Neural-network predictions for materials that may not exist (not calculations).

1. MgCo2RuN in P4/mmm: ML-r²SCAN Debye temp. 558 K
2. Y5PS4 in Immm: ML-r²SCAN Debye temp. 406 K